Machine-learning estimates for materials that may not exist (not simulated directly).

Calculations on B18H13N3 (space group P-1) with ML-HSE06 yield a predicted lowest direct bandgap of 4.1 eV.

Calculations on Er2Ga2NiPt4 (space group P4/nmm) with ML-r2SCAN yield an elastic stiffness C33 of 225 GPa.

With ML-r2SCAN, we obtain for InVMo2 (space group Pmma) a cohesive energy of 4.6 eV atom⁻¹.

Calculations on AgHg2InTe4 (space group I41/amd) with ML-r2SCAN+rVV10 (remark: probably metallic, and in good metals electrons carry most of the heat) yield an amorphous limit of the lattice thermal conductivity of 0.31 W m-1 K-1.

Calculations on ZnIn2Ga4Sb4As2S7 (space group R3m) with ML-r2SCAN yield a polaron binding energy for electrons of 9 meV.

Calculations on SrB2S4 (space group R-3) with ML-r2SCAN+rVV10 shifted to the HSE06 gap yield an index of refraction for c-polarized light (589 nm) of 1.9.

With ML-r2SCAN, we obtain for Rb2CaZrF8 (space group P4/nmm) an electron effective mass in the ab plane of 8 mₑ.

Calculations on RbBaPO4 (space group C2/c) with ML-r2SCAN yield a r2SCAN gap without SOC of 5.6 eV.

Calculations on the Al0.125Ga0.875As0.1875Sb0.8125/In0.4375Al0.5625As0.375Sb0.625 heterojunction, (110) orientation, at the in-plane lattice constant of InAs with ML-HSE06 with spin–orbit coupling yield a predicted bandgap of In0.4375Al0.5625As0.375Sb0.625 of 1.1 eV.

Calculations on Re3PdC (space group Cmcm) with ML-r2SCAN yield a ρ_calc of 17 g/cc.

With ML-r2SCAN, we obtain for ScZr5Pt4 (space group P4/mmm) an interband ε2 averaged over 800–2500 nm of 45.

Calculations on CuMo6Se8 (space group R-3) with ML-r2SCAN yield an elastic stiffness C11 of 79 GPa.

Calculations on Ba2Mg34Zn4Ag2Pt9 (space group P-42m) with ML-r2SCAN yield a percentage of solar radiation absorbed by an opaque slab of 25 %.

Calculations on KNd2OsO6 (space group P21/c) (at 300 K) with ML-r2SCAN yield a frequency at 90% cumulative lattice thermal conductivity of 128 cm^-1.

With ML-r2SCAN, we obtain for Cu5Mg (space group Cmmm) an optical dielectric constant (imaginary part, 633 nm) of 3.

Calculations on Ba4ZrO6 (space group R-3c) (at 300 K) with ML-r2SCAN yield a four-phonon scattering as a percentage of all scattering of heat-carrying phonons of 8.

With ML-r2SCAN, we obtain for Ca9Mg3Ag13Au14 (space group P63/mmc) an elastic stiffness C13 of 53 GPa.

Calculations on Ag2CdGeSeS3 (space group Cm) with ML-r2SCAN yield a Froehlich coupling parameter of the electron polaron of 0.4.

Calculations on a cubic yttrium dihydride (111)/hexagonal molybdenum diselenide (0001) stack with ML-r2SCAN+rVV10 yield a shortest nearest-neighbor distance across the interface of 2.8 angstrom.

Calculations on Ca5ScTaTeO10 (space group C2/m) (at 300 K) with ML-r2SCAN yield an isochoric heat capacity Cv of 2.4 MJ/(m³ K).

With ML-r2SCAN+U, we obtain for the La2Sn2O5(011) surface (space group C2/c) a predicted energy gap at the surface of 2.1 eV.

With ML-r2SCAN, we obtain for Sr8Mn3N9 (space group P21/c) a net spin moment of 0.04 Bohr magnetons per atom.

Calculations on Sr21LaMnAs7N10 (space group Pm-3m) with ML-r2SCAN with spin–orbit coupling yield a valence-band spin splitting Δv of 0.0 meV.

Calculations on BP4H6Pb3C12O10 (space group P-1) with ML-r2SCAN+rVV10 shifted to the HSE06 gap yield an E_onset (direct absorption, α = 1/μm) of 3.6 eV.

Calculations on HfAl2Si (space group Immm) with ML-PBEsol yield a cell volume per atom of 16 Å^3/atom.

With ML-HSE06, we obtain for BaBH5 (space group P21) an electronic polarizability volume of 8 Å³ per formula unit.

Calculations on Cs2Rb3KTa2O8 (space group R3) with ML-r2SCAN yield an electron effective mass in the ab plane of 0.5 mₑ.

With ML-r2SCAN, we obtain for Ca2AlO2N (space group Cmc21) an intensity of the strongest infrared line of 731 km/mol.

Calculations on HfCo3In2 (space group Cmmm) with ML-r2SCAN yield a minimum unscreened ħω_p over polarizations of 1.7 eV.

Calculations on KSc(SO4)2 (space group C2/m) with ML-r2SCAN shifted to the HSE06 gap yield a η_max of an ideal 0.5 μm thick solar cell (direct transitions only) of 0 %.

With ML-r2SCAN, we obtain for Ti2VC2 (space group Cmcm) a small-sphere absorption in water over the 700–1350 nm range of 5.4 μm²/μm³.

With ML-r2SCAN+U, we obtain for IrZrTaO6 (space group P-6m2) a cell volume per atom of 12 Å^3/atom.